# Surrogate-model predictions (not first-principles results)

At the ML-HSE06 level, Cu2RhRuO6 in C2/m shows an estimated E_gap of 0.10 eV.

At the ML-r2SCAN level, the a-SiO2/a-HfO2 heterostructure with a ternary oxide interlayer of 75 cation% Gd and 25 cation% Ga (remark: a learned potential made the glass; this method failed a lab check; the HfO2 is largely crystalline) shows a threshold voltage shift ΔVth of -0.345 V.

At the ML-r2SCAN level, Zr5CuSb3(0001) in P63/mcm shows an E_vac − EF of 3.29 eV.

According to ML-r2SCAN, the (20-21) surface of Zr2Ni3Co in P63/mmc has an E_vac − EF of 3.88 eV.

According to ML-PBEsol + SOC, TiGeBi in P4/nmm has an electrical resistivity at 300 K of 29.2 uOhm cm.

According to ML-HSEsol, CsCaBrCl4 in Pnma has an optical permittivity ε_opt of 2.88.

At the ML-r2SCAN+rVV10 with HSE06 band edges level, a cubic ZnSe(100)/tetragonal CdZnTe2(001) [zincblende (100)] stack, fit 2 shows a barrier height for holes going from the film to the substrate of -0.51 eV.

According to ML-r2SCAN, K18Sr3Sc3O16 in P-3 has an αV/3 at room temperature of 21.1 ppm/°C.

At the ML-r2SCAN level, Fe2CuGa2 in R-3m shows a bulk modulus B of 137 GPa.

At the ML-r2SCAN+rVV10 level, IrSn3 in Cmce shows a ΔEf of -0.19 eV/atom.

At the ML-r2SCAN+rVV10 level, Rb2PuBr4F2 in Cmce shows a hole effective mass of 2.75 m0.

At the ML-r2SCAN level, Cs2Se2O7 in C2/c shows an estimated E_gap of 4.24 eV.

At the ML-HSE06 level, SrScAlTePtO9 in P1 shows an estimated E_gap of 3.98 eV.

According to ML-r2SCAN+rVV10, SeTcBr6 in C2/c has a hole effective mass of 6.2 m0.

According to ML-r2SCAN+rVV10 with HSE06 band edges, the CuZn(110)–LaScO3(100) interface has a ΦBn of 2.46 eV.

According to ML-HSE06 + SOC, the In0.4375Ga0.5625As0.0625P0.9375–Al0.4375Ga0.5625As0.9375Sb0.0625 heterointerface, pseudomorphic on AlAs(001) (remark: this method failed a lab check) has a barrier height for holes going from the first layer to the second layer of -0.29 eV.

According to ML-r2SCAN, Ba6Mg6As4PN3(100) in Pm-3m has a valence band maximum below the vacuum level of 2.63 eV.

At the ML-r2SCAN+rVV10 level, amorphous SiC1.733N0.6 (ρ = 2.591 g/cm³) (remark: a learned potential made the glass) shows a formation energy per atom (E_form) of 0.06 eV/atom.

According to ML-r2SCAN, quasi-harmonic to first order, NH4Te2 in P2/m has an average linear CTE at room temperature (r2SCAN) of 23.1 ppm/°C.

At the ML-HSE06 + SOC level, the In0.25Al0.1875Ga0.5625P–In0.4375Ga0.5625As0.75Sb0.25 heterointerface, pseudomorphic on GaAs(001) (remark: this method failed a lab check) shows a barrier height for electrons going from the first layer to the second layer of -0.46 eV.

According to ML-r2SCAN with hybrid band edges, a film of a-Al0.8Si0.2O1.6 on 1L-MoTe2 (remark: a learned potential made the glass; this method failed a lab check) has a conduction band discontinuity (insulator relative to the semiconductor) of 1.60 eV.

According to ML-r2SCAN+rVV10, amorphous SiAsS (atomic ratio Si:As:S = 48:17:35) (remark: a learned potential made the glass) has an elastic modulus of 39.8 GPa.

At the ML-r2SCAN+rVV10 level, CsCu7Sn8 in P-3m1 shows an estimated E_gap of 0.00 eV.

According to ML-SCAN, Ge14N in R3m has a ΔEf of 0.09 eV/atom.